Estimates from a network trained on simulations for materials that may not exist.

| Compound | Symmetry | Theory | Reflectance (450 nm) [%] |
|---|---|---|---|
| Y₂RuIn | No. 225 | ML-DFT-r2SCAN | 47 |
| HfScAg | No. 174 | ML-DFT-r2SCAN | 53 |
| Sr₃Cu₁₂Ir₄Rh₉ | No. 5 | ML-DFT-r2SCAN | 61 |
| Ni₂TiSb | No. 225 | ML-DFT-r2SCAN | 51 |
| Ge₅MoRu₆ | No. 71 | ML-DFT-r2SCAN | 53 |
| Mg₃Ta₅Ir₁₂Ru₄ | No. 71 | ML-DFT-r2SCAN | 56 |
| Hf6Si2Ge | P-62m | ML-DFT-r2SCAN | 45 |
| La₂TaCoSn₅Ir₃ | No. 156 | ML-DFT-r2SCAN | 46 |
| YNi2Pd3 | P4/mmm | ML-DFT-r2SCAN | 53 |
| Rh₅Ni | No. 47 | ML-DFT-r2SCAN | 77 |
| Ti₄InAsN₂ | No. 187 | ML-DFT-r2SCAN | 52 |
| NbNi₃C₂ | No. 38 | ML-DFT-r2SCAN | 48 |